Estimates, from a fitted model

For each compound: ML-estimated C33 [GPa]; ML-estimated incompressibility [GPa]
Sr3CoSiCO8 = 150 92
CaZn2Br6 = 25.8 17.0
Ru0.95Co0.05 = 570 313
NaGaSe2 = 56 30.9
Al6TeO12 = 416 230
F2 = 11.0 4.01
Cs3NaCr2O8 = 52 28.1
La1.786Sm0.094Sb0.112S3 = 121 74
CeOs2Si2 (#139) = 215 153
CuClF = 37.3 28.4
RbC3 = 41.2 23.9
Rb0.51Na0.49BiS2 = 72 40.2
Sr10B6SbAsO16 = 106 68
AgC6 = 125 100
Al3Rh = 228 138
CeCs8O6 = 50.0 28.0